formula; space group; system; method; remark; result
a-W0.61Bi0.39Ox; -; -; ML-r²SCAN with HSE06's shift; "a learned potential made the glass; this method failed a lab check"; estimated Tauc gap 3.86 eV
F; Fd-3m; O on F's site; ML-HSE; further charges may be stable; (0/−) thermodynamic transition level above the valence band edge 4.13 eV